Estimates for ideal, clean interfaces

Pm-3m PrCd(110) on P63/mmc Nb2GaC(0001) | surrogate r2SCAN+rVV10 | work of separation: 3.01 J/m²